Estimates, from a fitted model

For each compound: ML-estimated band-gap energy [eV]; ML-estimated Debye temperature [K]; ML-estimated formation enthalpy [eV/atom]; ML-estimated volume modulus [GPa]; ML-estimated polycrystalline shear modulus [GPa]
In0.08Ga0.92Sb, 0.64 262 -0.20 55 31.6
K3O32Ta9Te4, 3.85 337 -2.52 87 51
Ga1.97CuRh0.03Se4, 1.39 245 -0.62 46.9 24.9
Sb0.61Bi0.39SI, 1.70 144 -0.36 22.3 11.9
Ba0.2Pb0.8O, 2.56 172 -1.52 31.1 17.9
CdSe3Sr2, 2.58 219 -1.74 46.1 22.9
Y2Si0.4Ge0.6O5, 5.88 493 -3.46 131 62
I8S9Ta4, 1.48 149 -0.69 22.4 12.2
Ba3.68Sr0.32As2.6, 1.07 174 -1.25 33.7 16.4
HfN2Ni, 1.18 469 -1.07 208 128
As5Se8Tl, 1.44 176 -0.18 24.2 13.8
BaDy0.95Sm0.05O3, 4.24 347 -3.35 112 56
PbO0.55B0.07Sr0.28S0.1, 1.00 156 -1.16 47.8 19.0
K0.75Ag0.25AsO2 (Pbcm), 3.14 244 -1.54 26.6 14.1
Cs2Yb0.1AgSb0.9Br6, 2.10 139 -1.28 22.7 8.9
Bi2BrFO2, 2.95 195 -1.57 59 28.5
LaMn3Se3Te11, 0.49 181 -0.50 33.3 18.3
EuMg2N2, 1.51 500 -1.05 99 76
GaC0.0001N0.9999, 3.37 636 -0.75 207 121
NaCeS2.85O0.15, 2.22 253 -1.79 42.8 19.1
YbAlZnO4, 4.14 500 -3.11 165 73
Cd0.85S0.82Ga0.15As0.18, 1.89 227 -0.68 59 20.5
CdClErSe2, 2.42 188 -1.61 40.4 18.5
Na4WO4, 2.92 348 -1.97 47.6 25.4